Approximate values from a learned model for real and hypothetical materials (not calculations)

ML-r2SCAN meta-GGA run on BaSr4MoCN3 in Cc finished: bulk modulus B0 = 34.4 GPa
ML-r²SCAN+rVV10 run on cubic Cu3TaSe4(100)/cubic GaP(100) interface (remark: this method failed a lab check) finished: ideal work of separation (W_sep) = 0.92 J/m²
ML-r2SCAN meta-GGA run on CoMn deposited on a-SiO2 (remark: a learned potential made the glass; this method failed a lab check) finished: effective gate work function φm,eff = 4.22 eV
ML-r²SCAN+rVV10 run on amorphous Si14Se55S31 (remark: a learned potential made the glass) finished: Young's modulus E = 10.7 GPa